Crystal	Theory	Electron barrier [eV]
CuPd(110)–LaOBr(001) interface	ML-r2SCAN+rVV10 with HSE06 band edges	1.63
Au(001)–Sr-terminated SrHfO3(101) interface	ML-r2SCAN+rVV10 with HSE06 band edges	3.29
Re(0001)–CaMoO4(001) interface	ML-r2SCAN+rVV10 with HSE06 band edges	0.76
CuAu(101)–Y2Si2O7(110) interface	ML-r2SCAN+rVV10 with HSE06 band edges	2.89
RuAl(110)–Li3PO4(110) interface	ML-r2SCAN+rVV10 with HSE06 band edges	4.46
TiAl(101)–Si-terminated La2SiO5(010) interface	ML-r2SCAN+rVV10 with HSE06 band edges	1.58
Co(0001)–Sr-terminated SrSnO3(010) interface	ML-r2SCAN+rVV10 with HSE06 band edges	0.27
Pt(111) on ZnWO4(010) (wolframite structure)	ML-r2SCAN+rVV10 with HSE06 band edges	1.29
NiAl(110) on PbWO4(101) (scheelite structure)	ML-r2SCAN+rVV10 with HSE06 band edges	1.74
AgMg(110)–Ca-terminated CaSnO3(010) interface	ML-r2SCAN+rVV10 with HSE06 band edges	0.33
NiAl(110)–brookite-structured TiO2(001) interface	ML-r2SCAN+rVV10 with HSE06 band edges	0.42
Tl(0001) on Ta2O5(110) (B-type pentoxide structure)	ML-r2SCAN+rVV10 with HSE06 band edges	1.62
Pd(001)–4H-structured SiC(11−20) interface	ML-r2SCAN+rVV10 with HSE06 band edges	1.81
Rh(111)–LaPO4(001) interface	ML-r2SCAN+rVV10 with HSE06 band edges	3.67
RuAl(110) on Sn-ended CaSnO3(010) (orthorhombic perovskite structure)	ML-r2SCAN+rVV10 with HSE06 band edges	1.14
Fe(110) on LaPO4(001) (monazite structure)	ML-r2SCAN+rVV10 with HSE06 band edges	2.96